Estimates for ideal, clean interfaces

When I4/mmm TiGa3(112) on R32 Ni3S2(01-12) is calculated with estimated r²SCAN+rVV10, the work of interfacial separation is 2.6 J/m^2.
When Pd<sub>4</sub>Se(110) [P-42<sub>1</sub>c] on B<sub>13</sub>C<sub>2</sub>(01-12) [R-3m] is calculated with estimated r²SCAN+rVV10, the work of interfacial separation is 3.7 J/m^2.
We ran estimated r²SCAN+rVV10 on Cmc21 MoP2(111) on Fm-3m Mg2Ge(111) (remark: this method failed a lab check: work of separation) and found that its work of interfacial separation is 1.3 J/m^2.
We ran estimated r²SCAN+rVV10 on LaMg<sub>3</sub>(110) [Fm-3m] on Al(110) [Fm-3m] and found that its work of interfacial separation is 1.8 J/m^2.
When Ag(111) [Fm-3m] on TaB(010) [Cmcm] is calculated with estimated r²SCAN+rVV10, the work of interfacial separation is 3.2 J/m^2.
We ran estimated r²SCAN+rVV10 on Cu<sub>6</sub>Sn<sub>5</sub>(100) [C2/c] on YPt<sub>3</sub>(110) [Pm-3m] and found that its work of interfacial separation is 3.3 J/m^2.
When P-6m2 TaN(10-11) on P4/mmm TaRu(110) is calculated with estimated r²SCAN+rVV10, the work of interfacial separation is 4.9 J/m^2.
When Cmcm SrSn(010) on Pnma Cr3C(001) is calculated with estimated r²SCAN+rVV10, the work of interfacial separation is 2.1 J/m^2.
When ZrO<sub>2</sub>(001) [P4<sub>2</sub>/nmc] on BaTiF<sub>6</sub>(11-20) [R-3m] is calculated with estimated r²SCAN+rVV10, the work of interfacial separation is 0.8 J/m^2.
We ran estimated r²SCAN+rVV10 on TmAu(110) [Pm-3m] on Zr(10-10) [P6<sub>3</sub>/mmc] and found that its work of interfacial separation is 2.8 J/m^2.
We ran estimated r²SCAN+rVV10 on TiH<sub>2</sub>(101) [I4/mmm] on TaN(100) [Fm-3m] and found that its work of interfacial separation is 1.8 J/m^2.
We ran estimated r²SCAN+rVV10 on P63/mmc Ti3SiC2(0001) on Pm-3m ThTe(111) and found that its work of interfacial separation is 3.2 J/m^2.
We ran estimated r²SCAN+rVV10 on Hf<sub>5</sub>Ge<sub>3</sub>(10-10) [P6<sub>3</sub>/mcm] on Sb<sub>2</sub>Se<sub>3</sub>(101) [Pnma] (remark: this method failed a lab check: work of separation) and found that its work of interfacial separation is 2.7 J/m^2.
When Zr(0001) bonded to B-terminated CuAl2-type W<sub>2</sub>B(001) is calculated with estimated r²SCAN+rVV10 (remark: this method has passed no lab check, and failed one on pairs that react), the work of separation (WoS) is 4.7 J/m^2.
We ran estimated r²SCAN+rVV10 on Hf<sub>3</sub>Si<sub>2</sub>(110) [P4/mbm] on MoGe<sub>2</sub>(101) [Pnma] and found that its work of interfacial separation is 4 J/m^2.
We ran estimated r²SCAN+rVV10 on Au(111) [Fm-3m] on InP(111)B [F-43m] (remark: this method failed a lab check: work of separation) and found that its work of interfacial separation is 1.4 J/m^2.